W(110) on LiNbO3(11−20) (lithium niobate structure); ML-r²SCAN+rVV10 (remark: this method failed a lab check); interfacial cleavage energy 2.18 J/m^2